Output of a DFT surrogate for real and hypothetical materials.

1. S3SbSc (P2_1/c, #14): ML-r2SCAN, of the electrons alone, at long wavelengths Δn 0.31